Machine-learned estimates follow: all values approximate what the named method would give, and none is a calculation or measurement. Some random noise has been added.

The ML-predicted HSE06 number for the overall binding energy of a vacancy with two Be and one Ga on neighbouring lattice sites in Ge (remark: all defects neutral) is 2.0 eV.
Using ML-predicted r²SCAN, we find that the segregation energy (dopant energy at the best interface site minus that inside the semiconductor) for the TiIr/Si (110) interface with a single Na interstitial (remark: an idealized interface) is -1.2 eV.
The predicted relaxed work of separation (impurity left on the energetically preferred surface) for the Co (0001)/Li3PO4 (110) boundary decorated with 5.2 atoms/nm² of C (remark: not checked against measurements), using ML-predicted r²SCAN, is about 0.2 J/m^2.
We consider Hf-terminated SrHfO3 (101) covered first with 12.8 atoms of B per square nanometre and then with In (101) (remark: this method failed a lab check: a work of adhesion's change between two substrates), for which the ML-predicted r2SCAN+rVV10 impurity-modified work of separation is about 1.2 J/m^2.
